Surrogate-model predictions

ML-predicted HSE06 predicts that the (C_O–Ag_Hf) defect complex in monoclinic hafnium(IV) oxide has an E_bind (Ag_Hf[-2] + C_O[+6] -> (Ag_Hf–C_O)[+4], > 0 is attractive) of 3.79 eV.